{"formula": "Sr0.5Ba0.5TiO3/Bi0.5Y0.5ScO3, strained to SrTiO3 (001)", "xc": "an ML model of a dielectric-dependent hybrid+SOC", "remark": "this method failed a lab check", "electron barrier from the first layer into the second [eV]": 1.65}
{"formula": "MgSbTe", "sg": "P213", "xc": "ML-r²SCAN", "static dielectric constant": 17.0}
{"formula": "Ta9MnIrS3O3", "sg": "P21/m", "xc": "ML-r²SCAN", "mean linear thermal expansion at 300 K [ppm/K]": 7.3}
{"formula": "Li7Y7Sb6Ir8Pt2", "sg": "C2/m", "case": "neutral Y vacancy, Y-rich", "xc": "ML-r²SCAN", "formation energy [eV]": 3.90}